- Ti10CoBi6 (P-31m): ML-r2SCAN Fermi-level density of states 0.698 per eV per atom
- Sc2Se2S (C2/m), (131) slab, from the bulk band edges: ML-HSE06 electron affinity χ 4.27 eV